Values estimated by a neural network for real and hypothetical materials

Task: estimate the ML-r2SCAN+rVV10 result for Ta$_3$AlC$_2$(0001) on NbTe$_2$(20$\bar{1}$) (remark: this method failed a lab check).
Answer: W$_{sep}$ 2.23 J/m2